Surrogate-model predictions

formula; system; method; binding energy when E_F lies at mid-gap [eV]
α-Al2O3; Cl on the O sublattice and Be on the Al sublattice side by side; estimated HSE06; 1.54